## VAg₂KO₄ (space group I4̄2m)
ML-r²SCAN results
ionic dielectric constant ε_ion: 6.0

## Ag₉K₂H₉Cl₁₄ (space group C2/c)
ML-r²SCAN shifted to the HSE06 gap with spin–orbit coupling results
589 nm absorption coefficient due to k-conserving transitions: 0.5 per μm

## Ni₄ZnMgHf₂ (space group R3c)
ML-r²SCAN results
Debye sound velocity v_D: 2.59 km/s

## MoAl (space group Cmmm)
ML-r²SCAN results
interband contribution to ε_2 at 1 eV: 24.0

## Pt₈W₂V(100) (space group C2/m)
ML-r²SCAN results
directionally averaged tensile surface stress: 3.17 N/m

## K2Pt(CN)4Cl2 (space group P21/c)
ML-r²SCAN shifted to the HSE06 gap results
estimated blueshift of the absorption onset from the bandgap: 0.181 eV

## NaTiP2O7 (space group P21/c), at 300 K
ML-r²SCAN+U+rVV10 results
frequency at 90% cumulative lattice thermal conductivity: 270 1/cm

## Ba2Gd2Bi3 (space group R-3m)
ML-r²SCAN+rVV10 results
magnitude of the spin polarization at the Fermi level: 72.2 %